Estimates for ideal, clean interfaces

Task: estimate the ML-estimated r2SCAN+rVV10 result for Pm-3n Nb3Au(100) on Pm-3m HoMg(110).
Answer: work of separation 3.02 J/m²

Q: What does ML-estimated r2SCAN+rVV10 give for a Co2MnAl (111)/LuIr2 (111) stack?
A: The work of separation is 4.77 J/m².

Task: estimate the ML-estimated r2SCAN+rVV10 result for a RhSi (110)/YPt3 (110) stack.
Answer: work of separation 3.93 J/m²

Q: What does ML-estimated r2SCAN+rVV10 give for an Al (001)/B-terminated rhombohedral MoB2-type MoB2 (0001) stack (remark: this method has passed no lab check, and failed one on pairs that react)?
A: The work of separation is 2.69 J/m².

Task: estimate the ML-estimated r2SCAN+rVV10 result for an Ag3Sn (001)/Sn (110) stack.
Answer: work of separation 1.23 J/m²

Task: estimate the ML-estimated r2SCAN+rVV10 result for P63/mmc NiSb(0001) on P63/mmc BN(0001) (remark: this method failed a lab check: work of separation).
Answer: work of separation 0.69 J/m²

Q: What does ML-estimated r2SCAN+rVV10 give for a TmTl (110)/ScAl3 (110) stack?
A: The work of separation is 2.06 J/m².

Task: estimate the ML-estimated r2SCAN+rVV10 result for a ScRh3 (111)/NiSi2 (110) stack.
Answer: work of separation 4.01 J/m²

Q: What does ML-estimated r2SCAN+rVV10 give for a V2C (110)/HfSiS (001) stack?
A: The work of separation is 2.43 J/m².

Task: estimate the ML-estimated r2SCAN+rVV10 result for an α-W (100)/Nb3Au (100) stack.
Answer: work of separation 5.7 J/m²

Q: What does ML-estimated r2SCAN+rVV10 give for a CrO2 (100)/LiAlGe (110) stack (remark: this method failed a lab check: work of separation)?
A: The work of separation is 2.12 J/m².

Task: estimate the ML-estimated r2SCAN+rVV10 result for a Cu (110)/Hf3Si2 (110) stack.
Answer: work of separation 4.11 J/m²